Surrogate-model predictions

Q: What does surrogate r2SCAN meta-GGA give for diffusion of interstitial sulfur in zinc-blende AlAs (q=0)?
A: The migration barrier is 1.08 eV.

Q: What does surrogate HSE06 hybrid DFT give for diffusion of interstitial carbon in bixbyite In2O3 (q=-2)?
A: The migration barrier is 1.96 eV.